Surrogate-model predictions for materials that may not exist (not simulated directly)

At the ML-PBEsol level, tetragonal intermetallic RhPt3Hg4 (211) (space group P4/mmm, #123) shows a vacuum work function of 4.81 eV.